Machine-learning estimates, not calculations

Within estimated HSE06, a complex of antimony substituting for tungsten and silicon at a tungsten site in bulk 2H-WSe2 is found to have a complex binding energy, Sb_W(-1) + Si_W(-2) → Sb_W–Si_W(-3) of -0.75 eV. Interstitial Cl next to interstitial Li in θ-Al2O3 was studied in ML-predicted HSE06, where its binding energy of the complex formed via Cl_i(+1) + Li_i(+1) → Cl_i–Li_i(+2) equals -0.19 eV. Ge on the Si site paired with a Si vacancy in NiSi2 in Fm-3m (fluorite-type) was studied in estimated r2SCAN, where its energy barrier for diffusion (excluding formation) equals 1.58 eV. Mg occupying one Zn site in the first coordination shell of substitutional P on the Te site in zinc-blende ZnTe was studied in ML-HSE06, where its binding energy associated with Mg_Zn(0) + P_Te(-1) → Mg_Zn–P_Te(-1) equals 0.27 eV. Within estimated HSE06, Br on Te's site next to Si on Cd's site in zinc-blende CdTe (remark: shallow levels aren't counted) is found to have an energy of the +3/+1 transition below the conduction band bottom of 0.8 eV. A complex of substitutional F on the As sublattice and In in place of one As atom in CuAu-I ordered InGaAs2 (an ordered alloy) was studied in surrogate HSE06 (remark: shallow levels aren't counted), where its E(+1/0) − E_VBM equals 0.22 eV. Mobile interstitial As, q = -1 in In2O3 (bixbyite) was studied in surrogate r2SCAN, where its hopping barrier for long-range diffusion equals 1.32 eV. C on Cu's site next to interstitial Cl in cuprite Cu2O was studied in surrogate HSE06, where its energy gain upon C_Cu(+1) + Cl_i(-1) → C_Cu–Cl_i(0) equals 1.64 eV. La on Ga's site next to Zn on Ga's site in β-Ga2O3 was studied in ML-HSE06, where its binding energy (positive if they attract) (Fermi level at mid-gap) equals 0.11 eV. Within estimated HSE06, a nearest-neighbor pair of zirconium in place of one germanium atom and sulfur in place of one oxygen atom in quartz-type GeO2 (remark: shallow levels aren't counted) is found to have a ε(+3/+2) referenced to the valence band edge of 0.78 eV. Within surrogate HSE06, a F interstitial paired with an extra, interstitial Fe atom in hexagonal La2O3 (remark: shallow levels aren't counted) is found to have a location of ε(+2/+1) above the valence band edge of 1.78 eV. Within surrogate r2SCAN, diffusing O interstitials in TiSi2 (C54) is found to have a migration barrier of 1.06 eV. Within ML-estimated HSE06, La substituting for Ga adjacent to a single I atom replacing N in wurtzite GaN in P63mc is found to have a complex binding energy, I_N(+2) + La_Ga(0) → I_N–La_Ga(+2) of 0.29 eV. Within ML-predicted HSE06, interstitial carbon beside substitutional niobium on the silicon sublattice in beta-Si3N4 in P63/m is found to have an energy released by the reaction Nb_Si(0) + C_i(-1) → Nb_Si–C_i(-1) of 2.51 eV. Within ML-estimated HSE06, the 1NN complex of Zn occupying one Hf site with one Te atom in place of a host O atom in HfZrO4 in Pc (an ordered alloy) is found to have a binding energy of the pair in charge state 0 of 2.4 eV. Within ML-predicted HSE06, Mn on Si's site next to interstitial Si in Si-I is found to have a defect-pair binding energy for Mn_Si(0) + Si_i(+1) → Mn_Si–Si_i(+1) of 2.27 eV. Within surrogate HSE06, the F_O-Zn_i pair in wurtzite ZnO is found to have a binding energy in the neutral charge state of -0.36 eV. Within ML-predicted HSE06, Pd at a site normally held by C and Ta occupying one Si site on neighbouring sites in 3C-SiC (remark: shallow levels aren't counted) is found to have a thermodynamic charge transition level (0/-1) from the valence band of 1.69 eV. A vacancy left by a missing Si atom and S on the Ge sublattice on neighbouring sites in zinc-blende SiGe in F-43m (an ordered alloy) was studied in ML-predicted HSE06, where its charge-neutral pair binding energy equals 2.96 eV. Within surrogate HSE06, migration of interstitial Co in TiO2 in I41/amd (anatase, charge +1) is found to have a kinetic barrier to long-range diffusion of 0.86 eV. Within ML-r2SCAN, Re_int in charge state +3 in zinc-blende InP is found to have an energy barrier for diffusion (excluding formation) of 1.56 eV. The nearest-neighbour configuration of the Mn interstitial and Cd substituting for Sr in antiferrodistortive SrTiO3 was studied in ML-predicted HSE06, where its binding energy (positive if they attract) (Fermi level at the host's own trapped hole's level) equals 0.61 eV. The nearest-neighbour configuration of the Sc_Zr substitutional defect and Ba substituting for Zr in monoclinic ZrO2 was studied in ML-predicted HSE06 (remark: shallow levels aren't counted), where its ε(0/-1) − E_V equals 0.91 eV. An Y-site vacancy neighboring a vanadium interstitial in cubic yttrium oxide was studied in estimated hybrid DFT (HSE06), where its binding energy E_b (positive means attraction) for (V_Y-vanadium_i)^{•••} from V_Y^{×} + vanadium_i^{•••} equals 2 eV. A nearest-neighbor pair of Zr replacing a B atom and substitutional N on the As sublattice in zinc-blende BAs was studied in ML-HSE06, where its complex binding energy, N_As(-1) + Zr_B(+1) → N_As–Zr_B(0) equals 1.73 eV. A complex of a vacancy on the S site and a K atom at an interstitial site in zinc-blende ZnS was studied in ML-predicted HSE06, where its Fermi-level-dependent binding energy at the conduction band's bottom equals 1.62 eV. Within ML-HSE06, a F_Ge substitution beside B at a Ge site in alpha-Ge (remark: shallow levels aren't counted) is found to have a +2/+1 level, VBM-referenced of 0.29 eV. A single W atom replacing In next to W at a site normally held by In in InGaZnO4 in P2/m (an ordered alloy) was studied in ML-estimated HSE06, where its binding energy associated with W_In(+1) + W_In(+1) → W_In–W_In(+2) equals -0.06 eV. C occupying one Hf site next to the Ba_Hf substitutional defect in monoclinic HfO2 was studied in ML-predicted HSE06, where its charge-neutral pair binding energy equals 2.4 eV. A nearest-neighbor pair of substitutional In on the Ga sublattice and Be replacing a Ga atom in zinc-blende GaP in F-43m was studied in ML-HSE06, where its binding energy (positive if they attract) (Fermi level at mid-gap) equals 0.05 eV. Within ML-predicted HSE06, a potassium atom at an interstitial site paired with a Mn_i interstitial in C in Fd-3m is found to have a binding energy for all-neutral constituents of 2.5 eV. Within ML-estimated r2SCAN, the -2 state of interstitially diffusing Se in AlAs in F-43m (zinc-blende) is found to have a diffusion barrier of 1.23 eV.